Machine-learning estimates, not calculations

compound & theory & remark & work of separation [J/m²] \\
\hline
K(111) [Im3̄m]/LaGa₂(0001) [P6/mmm] junction & ML-r2SCAN+rVV10 & - & 1.33 \\
Pm-3m YbPd(111) on P6/mmm ScB2(0001) & ML-r2SCAN+rVV10 & - & 4.06 \\
CoAl(110) [Pm3̄m]/CaI₂(0001) [P3̄m1] junction & ML-r2SCAN+rVV10 & this method failed a lab check: work of separation & 0.19 \\
Sr(111)/C-terminated antiperovskite-structured Ti₃AlC(111) stack & ML-r2SCAN+rVV10 & this method has passed no lab check, and failed one on pairs that react & 2.16 \\
Os(0001) [P6₃/mmc]/NdTe(100) [Fm3̄m] junction & ML-r2SCAN+rVV10 & - & 2.5 \\
Fm-3m GdSb(100) on I-4 Ni3P(100) & ML-r2SCAN+rVV10 & - & 2.28 \\
CdS(100) [F4̄3m]/ZnGa₂Te₄(100) [I4̄] junction & ML-r2SCAN+rVV10 & - & 1.46 \\
W(110)/ilmenite-structured MgTiO₃(0001) stack & ML-r2SCAN+rVV10 & this method failed a lab check: a work of adhesion's change between two substrates & 1.37 \\
TmOI(001) [P4/nmm]/WO₃(001) [P4/nmm] junction & ML-r2SCAN+rVV10 & - & 0.2 \\
Pa-3 PdSb2(110) on Pnnm RuSb2(110) & ML-r2SCAN+rVV10 & this method failed a lab check: work of separation & 1.79 \\
ZrB₂(101̄1) [P6/mmm]/PtIn₂(110) [Fm3̄m] junction & ML-r2SCAN+rVV10 & - & 2.38 \\
Mg₂Si(111) [Fm3̄m]/RbErO₂(101̄4) [R3̄m] junction & ML-r2SCAN+rVV10 & - & 0.88 \\